SnAg2SrTe3S (P1, triclinic) / ML-r2SCAN+rVV10 shifted to the HSE06 gap / threshold energy for direct absorption of 10 per micrometer 1.95 eV
MgRa2O2F2(101) surface (I4/mmm, tetragonal), from the bulk band edges / ML-r2SCAN / electron affinity 0.30 eV
MgP4Te (P21, monoclinic) / ML-r2SCAN / maximum harvesting FOM (e31,f)²/(ε_0ε_r) 0.40 GPa
InCaAs (Pnma, orthorhombic) / ML-r2SCAN / Pugh's ductility index (B/G) 1.97